F-43m ZnS(110) on R3m CsGeI3(11-20) by ML-r²SCAN+rVV10 (remark: this method failed a lab check) → interface separation energy 0.2 J/m²
Ni4Ge in P-1, (-121) surface by ML-RPBE → surface energy γ 1.4 J/m²
tetragonal HgBeSe2 in I-42d, nickel-on-beryllium substitution by ML-r²SCAN with HSE06 band edges (remark: further charges may be stable) → (+/0) thermodynamic transition level above the valence band edge 0.4 eV
Ba2Cu3ScO6 in P4/mmm by ML-DFT (r2SCAN) → effective mass of holes 2.3 m_0
film of Os(0001) on TiAl-ended Ti3AlN(001) by ML-r²SCAN+rVV10 (remark: this method failed a lab check) → work of interfacial separation per unit area 4.7 J/m²
orthorhombic ZnAl2GeN4 in Pmn21 by ML-DFT (r2SCAN) (remark: without LO-TO splitting) → top zone-centre optical mode 790 cm-1
trigonal Ca3Al3NbSi2O14 in P321, manganese-on-aluminum substitution by ML-hybrid DFT (HSE06) (remark: further charges may be stable) → (0/−) thermodynamic transition level above the valence band edge 3.4 eV
Al contact to AlP(001) by ML-DFT (r2SCAN) → interface energy 1.0 J/m²
tetragonal EuOs2P2 in I4/mmm by ML-DFT (r2SCAN) → estimated bandgap energy 0.0 eV
AuZn(110)/rhombohedral LaAlO3(10-14) by ML-r²SCAN+rVV10 with HSE06 band edges (remark: this method failed a lab check) → barrier height Φ_Bn 1.6 eV
RuB2 on GaAs(001) by ML-DFT (r2SCAN) → interface energy 1.6 J/m²
Co3RuIr12 in P4/mmm, Co migration by the vacancy mechanism, path: the easiest by ML-r²SCAN on a learned potential's paths → E_mig 2.1 eV